Output of a DFT surrogate for known or invented materials:

With ML-DFT-r2SCAN, we obtain for NaCa<sub>4</sub>B<sub>3</sub>N<sub>6</sub> (space group No. 229) an effective mass of holes of 0.92 m₀.

Calculations on MgBeTe<sub>2</sub> (space group No. 122) with ML-r2SCAN+rVV10 yield an effective mass of holes of 0.63 m₀.

With ML-DFT-r2SCAN, we obtain for ordered TmTe<sub>1.75</sub>Se<sub>1.25</sub> (space group No. 2) an effective mass of holes of 0.48 m₀.

With ML-DFT-r2SCAN, we obtain for EuSc(CO3)2 (space group P312) an effective mass of holes of 37 m₀.

Calculations on Na3SnTe3 (space group P21/c) with ML-r2SCAN+rVV10 yield an effective mass of holes of 1.12 m₀.

With ML-r2SCAN+rVV10, we obtain for C<sub>13</sub>H<sub>11</sub>Br<sub>3</sub>O (space group No. 2) an effective mass of holes of 7.1 m₀.

Calculations on C<sub>15</sub>H<sub>19</sub>NO<sub>2</sub>S (space group No. 14) with ML-r2SCAN+rVV10 yield an effective mass of holes of 10.8 m₀.

Calculations on NbSICl<sub>2</sub> (space group No. 5) with ML-r2SCAN+rVV10 yield an effective mass of holes of 2.73 m₀.

Calculations on Sr<sub>2</sub>EuCl<sub>7</sub> (space group No. 14) with ML-r2SCAN+rVV10 yield an effective mass of holes of 9.2 m₀.

Calculations on Rb2LiAsS4 (space group P-1) with ML-r2SCAN+rVV10 yield an effective mass of holes of 2.44 m₀.

With ML-DFT-r2SCAN, we obtain for Cs<sub>3</sub>KScIn<sub>3</sub>O<sub>8</sub> (space group No. 122) an effective mass of holes of 5.6 m₀.

Calculations on NaBa<sub>2</sub>GaO<sub>4</sub> (space group No. 121) with ML-DFT-r2SCAN yield an effective mass of holes of 2.94 m₀.